Compound	Space group	System	Theory	Energy of formation [eV]
ordered In2Se2.625S0.375	P-1	neutral In-site vacancy (V_In), In-rich conditions	ML-r²SCAN+rVV10	3.1
Ca3B3N5	P-1	neutral N vacancy, N-rich	ML-DFT (r2SCAN)	4.2
Hf5Rh2In4	Pbam	neutral Hf-site vacancy (V_Hf), Hf-rich conditions	ML-DFT (r2SCAN)	1.7
Sr2Pt2In	Immm	neutral Sr-site vacancy (V_Sr), Sr-rich conditions	ML-DFT (r2SCAN)	2.4
MoO2	R3m	neutral Mo vacancy, Mo-rich	ML-r²SCAN+rVV10	7.3
NMn3Pb2	I222	neutral Mn-site vacancy (V_Mn), Mn-rich conditions	ML-DFT (r2SCAN)	0.4
Ti3N2	Immm	neutral Ti vacancy, Ti-rich	ML-DFT (r2SCAN)	3.2
CsB4CP3	Cmcm	neutral P-site vacancy (V_P), P-rich conditions	ML-DFT (r2SCAN)	4.7
Ra3Nb2O8	C2	neutral O-site vacancy (V_O), O-rich conditions	ML-DFT (r2SCAN)	5.8
ordered Cd0.75Hg0.25S	P-43m	neutral Cd-site vacancy (V_Cd), Cd-rich conditions	ML-DFT (r2SCAN)	3.9
SrRhSn2	P4/nmm	neutral Sn-site vacancy (V_Sn), Sn-rich conditions	ML-DFT (r2SCAN)	1.3
ZnFe2F8	P21/c	neutral Zn-site vacancy (V_Zn), Zn-rich conditions	ML-DFT (r2SCAN)	8.7